{"formula": "trigonal Ca2La2Te5 (calcium lanthanum telluride)", "sg": "P-3m1, trigonal", "xc": "ML-r2SCAN+rVV10", "predicted smallest valence-to-conduction band separation at the same k-point [eV]": 1.9}
{"formula": "monoclinic Si2SnO6", "sg": "P21/c, monoclinic", "xc": "ML-r2SCAN+rVV10", "predicted smallest valence-to-conduction band separation at the same k-point [eV]": 4.3}